Estimated by a model fitted to DFT

1. InNbO4(110) deposited on NaInS2(10-14): surrogate r²SCAN+rVV10 work per unit area to separate the interface into two free surfaces 0.91 J/m2